| compound | space group | theory | G-modulus [GPa] |
|---|---|---|---|
| Hg3Bi4Sb2 | P-1 | ML-r²SCAN+rVV10 | 10.8 |
| Cu2AuBi | Pnma | ML-r²SCAN+D4 | 22.1 |
| SrMn2P2 | I4/mmm | ML-r2SCAN | 32.8 |
| C4H6BrLiO6 | P-1 | ML-r²SCAN+rVV10 | 8.6 |
| Y3NbO | Im-3 | ML-r²SCAN+rVV10 | 37.7 |
| SrLa4Pt5 | R-3m | ML-r²SCAN+rVV10 | 27.1 |
| Ta3Re3Si2B | P-62m | ML-r2SCAN | 147 |
| ScAl5Zn5Pd8 | Pm | ML-r2SCAN | 44.1 |